1. Ag3Te2Se4 [P-1, no. 2]: ML-r2SCAN meta-GGA electronic density of states at the Fermi level N(E_F) 0.253 per eV per atom
2. La3Cu2Ge2P4 [R3m, no. 160]: ML-r²SCAN+rVV10 electronic density of states at the Fermi level N(E_F) 0.262 per eV per atom
3. MgPdPt2C [P4/mmm, no. 123]: ML-r2SCAN meta-GGA electronic density of states at the Fermi level N(E_F) 0.286 per eV per atom
4. La2AuAg2 [C2/m, no. 12]: ML-r2SCAN meta-GGA electronic density of states at the Fermi level N(E_F) 0.73 per eV per atom
5. HfMnPt4 [Cmcm]: ML-r2SCAN meta-GGA electronic density of states at the Fermi level N(E_F) 0.411 per eV per atom
6. Ca2YRu2Se5 [P-3]: ML-r²SCAN+rVV10 electronic density of states at the Fermi level N(E_F) 0.330 per eV per atom
7. SrLa2AlN [P4/mmm]: ML-r²SCAN+rVV10 electronic density of states at the Fermi level N(E_F) 0.491 per eV per atom
8. TaNi2Se3 [P21/m, no. 11]: ML-r²SCAN+rVV10 electronic density of states at the Fermi level N(E_F) 0.453 per eV per atom
9. Th3Nb11AlSb3C9 [R-3m, no. 166]: ML-r2SCAN meta-GGA electronic density of states at the Fermi level N(E_F) 0.424 per eV per atom
10. LaPtAl4Ge2 [R-3m]: ML-r2SCAN meta-GGA electronic density of states at the Fermi level N(E_F) 0.193 per eV per atom
11. Si3Ru4W2O18 [R-3]: ML-r2SCAN meta-GGA electronic density of states at the Fermi level N(E_F) 0.168 per eV per atom
12. Zr5VCo2Ru2 [I-4m2, no. 119]: ML-r2SCAN meta-GGA electronic density of states at the Fermi level N(E_F) 0.544 per eV per atom